Machine-learning estimates, not calculations

estimated r2SCAN+rVV10 run on Zr(0001) on MoB2(10−14) (rhombohedral MoB2 structure) (remark: this method has passed no lab check, and failed one on pairs that react) finished: separation work = 4.7 J m-2
estimated r2SCAN+rVV10 run on Ir(111)/Nb2C(0001) (remark: this method has passed no lab check, and failed one on pairs that react) finished: separation work = 6.17 J m-2
estimated r2SCAN+rVV10 run on Fm-3m SrF2(110) on Cmcm Sr2Ta2O7(010) finished: ideal work of separation (W_sep) = 1.42 J m-2
estimated r2SCAN+rVV10 run on Pd3Sn(100) grown on Ti3AlN(110) finished: ideal work of separation (W_sep) = 4.44 J m-2
estimated r2SCAN+rVV10 run on Fm-3m Rb2SnCl6(100) on Fm-3m SrO(100) finished: ideal work of separation (W_sep) = 0.24 J m-2
estimated r2SCAN+rVV10 run on Rh2O3(001) grown on CaGeN2(100) finished: ideal work of separation (W_sep) = 3.81 J m-2
estimated r2SCAN+rVV10 run on SrPd2(111) grown on Cs2O(0001) (remark: this method failed a lab check: work of separation) finished: ideal work of separation (W_sep) = 0.34 J m-2
estimated r2SCAN+rVV10 run on Nb3B4(001) grown on ThTe(110) finished: ideal work of separation (W_sep) = 2.77 J m-2
estimated r2SCAN+rVV10 run on Sr(001)/LaB6(111) (remark: this method has passed no lab check, and failed one on pairs that react) finished: separation work = 1.28 J m-2
estimated r2SCAN+rVV10 run on Li(110)/YTaO4(010) (remark: this method failed a lab check: a work of adhesion's change between two substrates) finished: separation work = 1.18 J m-2
estimated r2SCAN+rVV10 run on Zn(0001)/TiO2-terminated BaTiO3(001) (remark: this method failed a lab check: a work of adhesion's change between two substrates) finished: separation work = 0.81 J m-2
estimated r2SCAN+rVV10 run on Ru2B3(10-11) grown on Na(100) finished: ideal work of separation (W_sep) = 1.66 J m-2